These calculated values have been blurred a little, so none is exact.

For the Se impurity in Ti at T = 900 K, the approximate r2SCAN segregation energy at the deepest site is -0.71 eV.
Going by approximate r2SCAN, the segregation energy at the deepest site for Ga in W at 800 K should be about -1.21 eV.
Checked the approximate r2SCAN segregation energy at the deepest site for Br in W at 900 K and got about -3.32 eV.
With approximate r2SCAN, the segregation energy at the deepest site for the Ag impurity in Cu at T = 450 K is -0.58 eV.
For Zr in hcp Co at 400 K, the segregation energy at the deepest site expected from approximate r2SCAN is about -0.66 eV.
If approximate r2SCAN is used for the Tl impurity in Rh at T = 500 K, the resulting segregation energy at the deepest site is about -1.22 eV.
Approximate r2SCAN predicts the segregation energy at the deepest site for the Re impurity in Mo at T = 600 K to be -0.47 eV.
Our approximate r2SCAN estimate of the segregation energy at the deepest site for the I impurity in Mo at T = 600 K is about -2.38 eV.
Approximate r2SCAN predicts the segregation energy at the deepest site for the La impurity in Al at T = 400 K to be about -2.5 eV.
For the Fe impurity in Cu at T = 450 K, the segregation energy at the deepest site at the approximate r2SCAN level of theory is about -0.39 eV.
Method: approximate r2SCAN; property: segregation energy at the deepest site; structure: the Rh impurity in Au at T = 550 K; value: about 0.11 eV.
With exchange and correlation described by approximate r2SCAN, the segregation energy at the deepest site for the Tl impurity in Ni at T = 500 K is -1.33 eV.
The segregation energy at the deepest site for the F impurity in Cu at T = 450 K, according to approximate r2SCAN, is -1.33 eV.
The approximate r2SCAN result for the segregation energy at the deepest site of the Pd impurity in W at T = 400 K is -2.1 eV.
